Calculated results with some random noise added

{"formula": "ferroelectric orthorhombic HfO2", "case": "titanium atom occupying a hafnium lattice site adjacent to a carbon atom occupying an oxygen lattice site (TiHf–CO)", "xc": "approximate HSE06 hybrid DFT", "(+2/-2) transition level above the valence band [eV]": 3.45}